Surrogate-model predictions

1. cubic In$_2$O$_3$, Ge at the In position adjacent to Nb at the In position: ML-estimated HSE06 association energy for Ge$_{\mathrm{In}}$[+] + Nb$_{\mathrm{In}}$[2+] -> (Ge$_{\mathrm{In}}$-Nb$_{\mathrm{In}}$)[3+] (positive means attraction) -0.48 eV
2. cuprite Cu$_2$O, Mn at the Cu position adjacent to Sb at the Cu position: ML-estimated HSE06 association energy for p-type limit, E$_F$ = E$_v$ (positive means attraction) -1.05 eV